# Approximate values from a learned model for real and hypothetical materials (not simulated directly)

When KNbO3/BiAlO3 on GdScO3(001) is calculated with an ML model of a dielectric-dependent hybrid + SOC (remark: this method failed a lab check), the valence band step from BiAlO3 to KNbO3 is -0.43 eV.

We ran ML-DFT-r2SCAN on the (100) surface of NaGeBO4 in I-4 and found that its valence band maximum below the vacuum level is 7.37 eV.

We ran ML-DFT-r2SCAN on largely disordered Al3Y on amorphous HfO2 (remark: a learned potential made the glass) and found that its unrelaxed work of adhesion is 2.48 J m⁻².

We ran ML-r²SCAN+rVV10 on glassy Zr0.87W0.09La0.04O2.07 (remark: a learned potential made the glass) and found that its dens. is 5.72 g/cm³.

We ran ML-r²SCAN+rVV10 on Na(110) on TiAl-terminated Ti3AlC(001) (antiperovskite type) (remark: this method failed a lab check) and found that its interface separation energy is 0.99 J m⁻².

When amorphous As40Ge17Se34Te9 is calculated with an ML model of a learned potential, the dens. is 4.48 g/cm³.

When Ag2CdGeTe3Se in Cm is calculated with ML-r²SCAN+rVV10, the predicted energy gap is 0.18 eV.

We ran ML-DFT-r2SCAN on Ca3Sb in I4/mmm and found that its E_f is -0.70 eV/atom.

When Ba24BiSb7(BO3)8 in P-3m1 is calculated with ML-r²SCANh, the E_f is -2.55 eV/atom.

When VCoNiRh in Pmmm is calculated with ML-DFT-r2SCAN, the plasma frequency is 3.91 eV.

We ran ML-DFT-r2SCAN on ScCu2In in Fm-3m and found that its bulk resistivity at room temperature is 13.7 micro-ohm cm.

When Mg substituting for Pr (MgPr) in orthorhombic perovskite praseodymium indate (in the growth that favours it most) is calculated with ML-r²SCAN with HSE06 band edges (remark: further charges may be stable), the formation energy with the Fermi level at midgap is 1.19 eV.